{"compound": "Ba₂C₂Ir", "space_group": "P3̄m1", "method": "ML-r²SCAN", "Debye temperature TD [K]": 193}
{"compound": "SiW₂", "space_group": "Immm", "method": "ML-r²SCAN", "Debye temperature TD [K]": 434}